According to ML-r2SCAN+rVV10, glassy Te0.55Al0.43Zn0.02O1.765 (remark: a learned potential made the glass) has a formation energy E_f of -1.91 eV atom⁻¹.
According to ML-r2SCAN+rVV10, a (001) slab of CuPoSeI [P21/c] has an ionization potential of 5.40 eV.
At the ML-r2SCAN with HSE06 band edges level, the NbS/ZnO (0001) interface (remark: this method failed a lab check) shows a ΦBn of -0.58 eV.
According to ML-r2SCAN, RuMnCr2 [P4mm] has a rigidity modulus of 95 GPa.
According to ML-r2SCAN, dilute-limit Nb incorporation in Rh (rhodium metal) has an impurity solution energy relative to its pure element of -2.01 eV.
According to ML-r2SCAN, Ni3Pt4MgLa2 [P-4m2] has an unscreened plasma frequency of 2.82 eV.
At the ML model of a learned potential level, glassy As22Ga5Se65Te8 shows a specific mass of 4.43 g/cm^3.
At the ML-r2SCAN level, glassy Si0.71Mg0.21P0.08O1.83 (remark: a learned potential made the glass) shows a total dielectric constant (electronic + ionic) of 4.85.
According to ML-r2SCAN+rVV10, the neutral oxygen vacancy (VO) in hoernesite (Mg3(AsO4)2·8H2O) (O-rich) has an energy of formation of 2.24 eV.
According to ML-r2SCAN+rVV10, PbTa2PaLi2Br14 [C2/c] has an electron effective mass m* of 8.7 m₀.
According to ML-r2SCAN, RhScCa3Se6 [Pma2] has a static dielectric constant κ of 18.1.
At the ML-r2SCAN+rVV10 with HSE06 band edges level, 1L Bi2Te3/VSe2 (remark: this method failed a lab check) shows a ΦBn of 0.03 eV.
At the ML-BEEF-vdW level, Au12RhBe9Ta8 [I4/mmm] shows a formation energy per atom of -0.23 eV atom⁻¹.
According to ML-r2SCAN+rVV10, a (24-3) slab of Mo3Ca2O8 [Cm] has an ionization potential of 4.38 eV.
At the ML-r2SCAN level, ZnMn3N2 [P63/mmc] shows an unscreened plasma frequency of 2.62 eV.
At the ML-r2SCAN level, Ge/Ir site exchange in Nb5Ge5Ir6Pt6 [R-3m] (charge: 0) shows an antisite pair formation energy (nearby sites) of 1.36 eV.